Machine-learned estimates follow: all values approximate what the named method would give, and none is a calculation or measurement. Some random noise has been added.

Note on S on O's site next to interstitial Ag in MgO (Fm-3m): binding energy of the complex (> 0 is attractive) for neutral pair from neutral constituents with ML-predicted HSE06 is about 0.6 eV.
If ML-predicted HSE06 is used for a pair made of Si on the O site and As on the La site (SiO–AsLa) in hexagonal La2O3, the resulting binding energy (positive if they attract) (between neutral defects) is about 4.9 eV.
At the ML-predicted HSE06 level, the association energy for neutral defects (positive = bound) for the vacancy-Sn pair (Vac_{Al}–Sn_{Al}) in corundum (alumina) is 7.1 eV.
The table lists the ML-predicted HSE06 association energy (positive = bound) for neutral pair from neutral constituents for H on S's site next to interstitial S in zinc-blende ZnS (F-43m) as 3.7 eV.
Note that the ML-predicted HSE06 binding energy (positive = bound) for neutral pair from neutral constituents for the complex formed by a phosphorus substitutional on zinc and a bromine substitutional on oxygen in wurtzite zinc oxide is -0.7 eV.
Our ML-predicted HSE06 estimate of the binding energy Eb for neutral pair from neutral constituents (positive if bound) for the Cr(i)-Te(O) associate in o-HfO2 (Pca21, orthorhombic) is 0.5 eV.
For a system consisting of a Ni-for-N substitution paired with a Nb-for-N substitution (NiN–NbN) in disilicon dinitride oxide (No. 36), the ML-predicted HSE06 pairing energy (isolated defects minus complex) for neutral defects is about 0.34 eV.
The predicted binding energy Eb (> 0 is attractive) for neutral defects for Cu on W's site next to interstitial Pd in 2H-WS2 (P63/mmc), using ML-predicted HSE06, is 1.7 eV.
Density functional theory with ML-predicted HSE06 puts the binding energy (neutral pair from neutral constituents, energy released on pairing) for the Bi_As–Li_i complex in zinc-blende gallium arsenide at 0.1 eV.
Entry for the complex formed by Mg substituting for Zr and the Mn interstitial in zircon (ZrSiO4): ML-predicted HSE06 Eb (positive if bound) for neutral pair from neutral constituents = about 6.5 eV.
The binding energy (positive if they attract) (between neutral defects) for the Ti-Be pair (Ti<sub>i</sub>–Be<sub>Ti</sub>) in anatase titanium dioxide (I4<sub>1</sub>/amd, no. 141), according to ML-predicted HSE06, is 5.1 eV.
Using ML-predicted HSE06, we find that the pairing energy (isolated defects minus complex) for neutral defects for the Au_W–Ca_W complex in 2H-tungsten diselenide is 1.12 eV.
For the V_Sc–Re_Sc center in cubic scandium oxide (Ia-3), the binding energy (positive if they attract) (between neutral defects) at the ML-predicted HSE06 level of theory is 2.85 eV.
The short answer is that the ML-predicted HSE06 complex binding energy (> 0 is attractive) for neutral defects for the fluorine-rhenium pair (F(As)–Re(B)) in zinc blende boron arsenide is 2.4 eV.
